Surrogate-model predictions

A tellurium–chromium defect pair (Te_O–Cr_i) in bixbyite In2O3 was studied in estimated hybrid DFT (HSE06), where its Eb ((Te_O–Cr_i)^{3+} from Te_O^{0} + Cr_i^{3+}, energy cost of separating the pair) equals 0.21 eV.
A vacancy of Hf next to interstitial Cu in monoclinic HfO2 (space group P21/c) was studied in ML-hybrid DFT (HSE06), where its Eb (n-type limit, EF = Ec, energy cost of separating the pair) equals 1.54 eV.
Within surrogate hybrid DFT (HSE06), a niobium–sulfur defect pair (NbZn–SSe) in ZnSe is found to have an Eb ((Nb_Zn–S_Se)^{0} from Nb_Zn^{0} + S_Se^{0}, energy cost of separating the pair) of 0.22 eV.
A gallium–nickel defect pair (GaAs–NiGa) in GaAs was studied in estimated hybrid DFT (HSE06), where its Eb ((Ga_As–Ni_Ga)^{2-} from Ga_As^{-} + Ni_Ga^{-}, energy cost of separating the pair) equals 0.12 eV.
Within ML-estimated hybrid DFT (HSE06), F on N's site next to Hf on Ga's site in wurtzite GaN (space group P63mc) is found to have an Eb ((F_N–Hf_Ga)^{+} from F_N^{0} + Hf_Ga^{+}, energy cost of separating the pair) of 0.52 eV.
A potassium–cobalt defect pair (K_Hf–Co_i) in ZrHfO4 (space group Pc) (ordered alloy) was studied in estimated hybrid DFT (HSE06), where its Eb (neutral pair from neutral constituents, energy cost of separating the pair) equals 5.92 eV.
Within surrogate hybrid DFT (HSE06), interstitial C next to interstitial K in α-quartz SiO2 (space group P3221) is found to have an Eb (EF = Ev + Eg/2, energy cost of separating the pair) of 0.68 eV.
A nitrogen–sodium defect pair (N_i–Na_i) in β-Si3N4 was studied in estimated hybrid DFT (HSE06), where its Eb (neutral pair from neutral constituents, energy cost of separating the pair) equals 4.31 eV.
A nickel–vacancy defect pair (NiB–VB) in cubic BAs was studied in ML-estimated hybrid DFT (HSE06), where its Eb (EF = Ev + Eg/2, energy cost of separating the pair) equals 0.86 eV.
Within estimated hybrid DFT (HSE06), a gallium–hafnium defect pair (GaO–HfZn) in ZnO is found to have an Eb ((Ga_O–Hf_Zn)^{+} from Ga_O^{-} + Hf_Zn^{2+}, energy cost of separating the pair) of 1.47 eV.
Within ML-predicted hybrid DFT (HSE06), a hydrogen–lithium defect pair (H_i–Li_i) in CdTe is found to have an Eb ((H_i–Li_i)^{0} from H_i^{-} + Li_i^{+}, energy cost of separating the pair) of 0.71 eV.
Within estimated hybrid DFT (HSE06), a selenium–cobalt defect pair (Se_C–Co_i) in diamond (C) is found to have an Eb ((Se_C–Co_i)^{+} from Se_C^{0} + Co_i^{+}, energy cost of separating the pair) of 0.99 eV.
Within surrogate hybrid DFT (HSE06), a gallium–nitrogen defect pair (GaAs–NAs) in CuAu-type GaInAs2 (ordered alloy) is found to have an Eb ((Ga_As–N_As)^{+} from Ga_As^{+} + N_As^{0}, energy cost of separating the pair) of 0.31 eV.
Within ML-predicted hybrid DFT (HSE06), a beryllium–copper defect pair (Be_Al–Cu_i) in α-Al2O3 is found to have an Eb ((Be_Al–Cu_i)^{0} from Be_Al^{-} + Cu_i^{+}, energy cost of separating the pair) of 1.1 eV.
Within ML-predicted hybrid DFT (HSE06), a gallium–beryllium defect pair (Ga_Si–Be_i) in Si is found to have an Eb ((Ga_Si–Be_i)^{-} from Ga_Si^{-} + Be_i^{0}, energy cost of separating the pair) of 0.15 eV.
Within ML-hybrid DFT (HSE06), a gallium–germanium defect pair (GaSi–GeSi) in Si2N2O (space group Cmc21) is found to have an Eb (neutral pair from neutral constituents, energy cost of separating the pair) of 0.09 eV.
Within ML-predicted hybrid DFT (HSE06), a phosphorus–tantalum defect pair (PZr–TaZr) in monoclinic ZrO2 is found to have an Eb ((P_Zr–Ta_Zr)^{2-} from P_Zr^{2-} + Ta_Zr^{0}, energy cost of separating the pair) of 0.62 eV.
A germanium–lutetium defect pair (GeLa–LuAl) in rhombohedral perovskite AlLaO3 was studied in estimated hybrid DFT (HSE06), where its Eb ((Ge_La–Lu_Al)^{3-} from Ge_La^{3-} + Lu_Al^{0}, energy cost of separating the pair) equals 0.5 eV.
Within ML-predicted hybrid DFT (HSE06), a nitrogen–sodium defect pair (N_i–Na_i) in 4H-SiC is found to have an Eb ((N_i–Na_i)^{+} from N_i^{0} + Na_i^{+}, energy cost of separating the pair) of 0.59 eV.
A phosphorus–fluorine defect pair (P_B–F_i) in zinc blende BN was studied in surrogate hybrid DFT (HSE06), where its Eb (neutral pair from neutral constituents, energy cost of separating the pair) equals 4.52 eV.
Within ML-hybrid DFT (HSE06), Sc on Al's site next to Zr on Al's site in wurtzite AlN (space group P63mc) is found to have an Eb (EF = Ev + Eg/2, energy cost of separating the pair) of 0.01 eV.
A lutetium–yttrium defect pair (LuZr–YZr) in zircon-type ZrSiO4 was studied in ML-hybrid DFT (HSE06), where its Eb ((Lu_Zr–Y_Zr)^{+} from Lu_Zr^{+} + Y_Zr^{0}, energy cost of separating the pair) equals 0.35 eV.
N on O's site next to interstitial Ni in α-quartz GeO2 (space group P3121) was studied in surrogate hybrid DFT (HSE06), where its Eb ((N_O–Ni_i)^{-} from N_O^{-} + Ni_i^{0}, energy cost of separating the pair) equals 0.47 eV.
Within ML-estimated hybrid DFT (HSE06), an yttrium–fluorine defect pair (Y_Ge–F_i) in zinc blende SiGe (ordered alloy) is found to have an Eb ((Y_Ge–F_i)^{0} from Y_Ge^{-} + F_i^{+}, energy cost of separating the pair) of 1.07 eV.